Neural-network predictions.

| compound | method | remark | result |
|---|---|---|---|
| amorphous Sr57Ta38Y5 oxide | ML-DFT (r2SCAN) | a learned potential made the glass | predicted gap with tail states 3.93 eV |
| a-Ga–Y–Ge–Se (37 at.% Ga, 15 at.% Y, 23 at.% Ge and 25 at.% Se) | ML-hybrid DFT (HSE06) | a learned potential made the glass | predicted gap without tail states 2.12 eV |
| a-As–Sb–Se–S (19 at.% As, 37 at.% Sb, 9 at.% Se and 35 at.% S) | ML-hybrid DFT (HSE06) | a learned potential made the glass | predicted gap without tail states 1.87 eV |
| a-Ga–Sb–S (53 at.% Ga, 18 at.% Sb and 29 at.% S) | ML-r2SCAN+D3 | a learned potential made the glass | predicted gap without tail states 1.55 eV |
| amorphous gallium tantalum silicon oxide (Ta/(Ga+Ta+Si) = 0.14, Si/(Ga+Ta+Si) = 0.07) | ML-hybrid DFT (HSE06) | a learned potential made the glass | predicted gap with tail states 4.51 eV |
| amorphous aluminum silicon titanium oxide (Si/(Al+Si+Ti) = 0.17, Ti/(Al+Si+Ti) = 0.08) | ML-hybrid DFT (HSE06) | a learned potential made the glass | predicted gap with tail states 4.54 eV |
| amorphous Ga90Ti10 oxide | ML-hybrid DFT (HSE06) | a learned potential made the glass | predicted gap with tail states 4.19 eV |
| amorphous Si60Al34Y6 oxynitride with 20% N | ML-DFT (r2SCAN) | a learned potential made the glass | predicted gap with tail states 3.74 eV |